# Predictions of a model fitted to DFT (not simulated directly)

Calculations on LaAgTe2 (P-421m, #113) with ML-r²SCANh (remark: without LO-TO splitting) yield a highest zone-center phonon frequency of 149 cm-1.
With ML-r²SCAN+rVV10, we obtain for Fr9Ta3Te4Se8 (Pnma, #62) (remark: without LO-TO splitting) a highest zone-center phonon frequency of 288 cm-1.
With ML-r2SCAN, we obtain for Ni4BiAs3H16 (Immm, #71) (remark: without LO-TO splitting) a highest zone-center phonon frequency of 2553 cm-1.
Calculations on MgF2 (P42/mnm, #136) with ML-r2SCAN (remark: without LO-TO splitting) yield a highest zone-center phonon frequency of 543 cm-1.
With ML-r2SCAN, we obtain for Na2LaYHfSi2O10 (P1, #1) (remark: without LO-TO splitting) a highest zone-center phonon frequency of 998 cm-1.
Calculations on Ni6H12C9S2N12O (P21) with ML-r2SCAN (remark: without LO-TO splitting) yield a highest zone-center phonon frequency of 3662 cm-1.
Calculations on SrO2 (P42/mnm) with ML-r2SCAN (remark: without LO-TO splitting) yield a highest zone-center phonon frequency of 918 cm-1.
Calculations on Ni2GeO4 (I4/mmm, #139) with ML-r²SCAN0 (remark: without LO-TO splitting) yield a highest zone-center phonon frequency of 780 cm-1.
With ML-HSEsol, we obtain for Ga3Si3BRh2 (P-1, #2) (remark: without LO-TO splitting) a highest zone-center phonon frequency of 710 cm-1.
Calculations on BaCu2Se2 (C2/c, #15) with ML-r2SCAN (remark: without LO-TO splitting) yield a highest zone-center phonon frequency of 198 cm-1.
With ML-r2SCAN, we obtain for Hf3CrCu4Pd2Au8 (C2/m, #12) (remark: without LO-TO splitting) a highest zone-center phonon frequency of 209 cm-1.
With ML-r2SCAN, we obtain for Ca3Ga2As4 (Pnnm, #58) (remark: without LO-TO splitting) a highest zone-center phonon frequency of 274 cm-1.
With ML-r2SCAN, we obtain for TiSn2O6 (Pnnm, #58) (remark: without LO-TO splitting) a highest zone-center phonon frequency of 777 cm-1.
Calculations on Ba2Mg3Al20 (P6/mmm) with ML-r2SCAN (remark: without LO-TO splitting) yield a highest zone-center phonon frequency of 376 cm-1.
With ML-r2SCAN, we obtain for Cs2CeAg2S4 (C2/m, #12) (remark: without LO-TO splitting) a highest zone-center phonon frequency of 294 cm-1.
Calculations on Ti3SbN (Pm-3m, #221) with ML-r2SCAN (remark: without LO-TO splitting) yield a highest zone-center phonon frequency of 522 cm-1.
With ML-HSE06, we obtain for ScYO3 (Pnma, #62) (remark: without LO-TO splitting) a highest zone-center phonon frequency of 676 cm-1.
With ML-r2SCAN, we obtain for ScTaGaO6 (P42nm, #102) (remark: without LO-TO splitting) a highest zone-center phonon frequency of 789 cm-1.
With ML-r2SCAN, we obtain for Cu2ZnMgS4 (I-42m, #121) (remark: without LO-TO splitting) a highest zone-center phonon frequency of 362 cm-1.
With ML-r2SCAN, we obtain for Ba3HfSe5 (C2/c, #15) (remark: without LO-TO splitting) a highest zone-center phonon frequency of 221 cm-1.
With ML-r2SCAN, we obtain for Mg2BiTaO6 (R-3, #148) (remark: without LO-TO splitting) a highest zone-center phonon frequency of 764 cm-1.
With ML-r²SCAN+rVV10, we obtain for Ca25NiS24 (Immm, #71) (remark: without LO-TO splitting) a highest zone-center phonon frequency of 309 cm-1.
With ML-r2SCAN, we obtain for Mg2HgCdSe4 (I-42m, #121) (remark: without LO-TO splitting) a highest zone-center phonon frequency of 283 cm-1.
Calculations on LaMgCuPd (P-4, #81) with ML-r2SCAN (remark: without LO-TO splitting) yield a highest zone-center phonon frequency of 228 cm-1.